Machine-learning estimates, not calculations

formula & system & functional & binding energy (attraction positive) for B_C(0) + In_C(+1) → B_C–In_C(+1) [eV] \\
\hline
4H-SiC & complex of boron substituting for carbon and an indium atom occupying a carbon site & ML-HSE06 & 1.53 \\